Estimates for ideal, clean interfaces

a tetragonal iron platinum (001)/orthorhombic SrNbO3(101) junction was studied in surrogate r2SCAN+rVV10, where its work of separation equals 2.99 J/m². a tetragonal hafnium dihydride (112)/cubic SrMg(100) junction was studied in surrogate r2SCAN+rVV10, where its work of separation equals 1.94 J/m². Fd-3m Bi2Ru2O7(111) on F-43m ZnS(111)A was studied in surrogate r2SCAN+rVV10 (remark: this method failed a lab check: work of separation), where its work of separation equals 1.3 J/m². Within surrogate r2SCAN+rVV10, a tetragonal titanium diantimonide (110)/hexagonal niobium nitride (10-10) junction is found to have a work of separation of 2.02 J/m². Fm-3m NiSi2(111) on Fm-3m BaO(100) was studied in surrogate r2SCAN+rVV10 (remark: this method failed a lab check: work of separation), where its work of separation equals 1.06 J/m². Within surrogate r2SCAN+rVV10, a monoclinic niobium triselenide (10-1)/tetragonal strontium bromide (110) junction (remark: this method failed a lab check: work of separation) is found to have a work of separation of 0.25 J/m². Within surrogate r2SCAN+rVV10, a rhombohedral barium hexafluorostannate (10-10)/orthorhombic GeAsSe(001) junction is found to have a work of separation of 0.23 J/m². Within surrogate r2SCAN+rVV10, a hexagonal Hf5Ge3(0001)/rhombohedral RbLuSe2(0001) junction (remark: this method failed a lab check: work of separation) is found to have a work of separation of 0.78 J/m². a cubic magnesium germanide (110)/tetragonal silver indium sulfide (101) junction was studied in surrogate r2SCAN+rVV10, where its work of separation equals 1.29 J/m². Within surrogate r2SCAN+rVV10, a trigonal platinum diselenide (0001)/orthorhombic BiCuS2(001) junction (remark: this method failed a lab check: work of separation) is found to have a work of separation of 0.47 J/m². a cubic cobalt(II) oxide (100)/orthorhombic iron diarsenide (101) junction was studied in surrogate r2SCAN+rVV10, where its work of separation equals 1.1 J/m². a monoclinic Ti8Se3(20-1)/cubic aluminum arsenide (110) junction was studied in surrogate r2SCAN+rVV10 (remark: this method failed a lab check: work of separation), where its work of separation equals 2.66 J/m². Within surrogate r2SCAN+rVV10, a tetragonal HgCdTe2(112) [zincblende (110)]/cubic ruthenium monosilicide (110) junction is found to have a work of separation of 1.54 J/m². a hexagonal tungsten diboride (0001)/hexagonal LaCu2(10-11) junction was studied in surrogate r2SCAN+rVV10, where its work of separation equals 3.25 J/m². a cubic iridium(111)/cubic VFeSb(110) junction was studied in surrogate r2SCAN+rVV10 (remark: this method failed a lab check: work of separation), where its work of separation equals 4.52 J/m². an orthorhombic scandium monosilicide (010)/orthorhombic strontium hydride (100) junction was studied in surrogate r2SCAN+rVV10 (remark: this method failed a lab check: work of separation), where its work of separation equals 1.49 J/m². a trigonal Ni2In3(0001)/orthorhombic Ti6Ge5(011) junction was studied in surrogate r2SCAN+rVV10, where its work of separation equals 2.43 J/m². Within surrogate r2SCAN+rVV10, a hexagonal Ti2AlC(0001)/monoclinic tricalcium tungstate (010) junction (remark: this method failed a lab check: work of separation) is found to have a work of separation of 2.96 J/m². R-3m Ca2PI(10-14) on P63mc BeO(11-20) was studied in surrogate r2SCAN+rVV10, where its work of separation equals 0.47 J/m². Within surrogate r2SCAN+rVV10, a cubic nickel(111)/tetragonal dimolybdenum nitride (101) junction is found to have a work of separation of 4.52 J/m². Within surrogate r2SCAN+rVV10, an orthorhombic Cr3C(011)/cubic gold(111) junction is found to have a work of separation of 3.49 J/m². Within surrogate r2SCAN+rVV10, a gold(001) coating on tungsten carbide-type molybdenum monocarbide (10−10) (remark: this method has passed no lab check, and failed one on pairs that react) is found to have a work of separation of 2.76 J/m². a cubic sodium bromide (110)/tetragonal bismuth oxytelluride (103) junction was studied in surrogate r2SCAN+rVV10, where its work of separation equals 0.4 J/m². Within surrogate r2SCAN+rVV10, a tetragonal niobium phosphide (101)/cubic PrHg(100) junction is found to have a work of separation of 3.19 J/m².